Q: What does ML-DFT-r2SCAN give for the (11-20) surface of ClAsTe3 (R3m)?
A: The r²SCAN ΔE_ads(F) is 0.05 eV.

Q: What does ML-r²SCAN+rVV10 give for Ba2SmMgN3 (P2_1, #4)?
A: The effective mass of electrons is 0.72 m0.

Task: estimate the ML-r²SCAN+rVV10 with HSE06 band edges result for MoP (0001) [P-6m2]/Ge (111) [Fd-3m] (remark: this method failed a lab check).
Answer: ΦBn 0.61 eV

Task: estimate the ML-BEEF-vdW, on RPBE's structures result for a Mn3PtTe8(11-20) slab (R-3m, #166).
Answer: energy of adsorption Ead of chlorine at the BEEF-vdW level -0.32 eV

Task: estimate the ML-DFT-r2SCAN result for Ni5GaSe8 (F-43m).
Answer: predicted bandgap energy 0.00 eV

Q: What does ML-r²SCAN+rVV10 with HSE06 band edges give for AuSn (10-11) [P6_3/mmc]/BaAu2P4 (001) [Fddd] (remark: this method failed a lab check)?
A: The ΦBn is 0.43 eV.

Task: estimate the ML-r²SCAN+rVV10 result for CsIn7S9 (Cc, #9).
Answer: predicted bandgap energy 1.90 eV

Task: estimate the ML-r²SCAN, quasi-harmonic to first order result for Th8Au9In7 (F-43m).
Answer: r2SCAN-calculated average linear thermal expansivity at T = 300 K 10.9 ×10⁻⁶ K⁻¹

Task: estimate the ML-r²SCAN+rVV10 with HSE06 band edges result for Sr3P2O8 (01-12) [R-3m] on a Gd3BiO3 (100) [C2/m] substrate (remark: 4f levels left out).
Answer: band offset VBM(Sr3P2O8) − VBM(Gd3BiO3) -5.61 eV

Task: estimate the ML-DFT-HSE06 result for CoTa2S6 (Fmm2, #42).
Answer: predicted bandgap energy 0.00 eV

Task: estimate the ML-DFT-r2SCAN result for the crystalline MoMnC2/HfO2 interface, interfacial oxygen 7 nm⁻² (remark: a learned potential made the glass).
Answer: unrelaxed work of separation 2.65 J/m2

Q: What does ML-r²SCAN+rVV10 give for Pb2MnHfSe5 (P23, #195)?
A: The effective mass of electrons is 1.04 m0.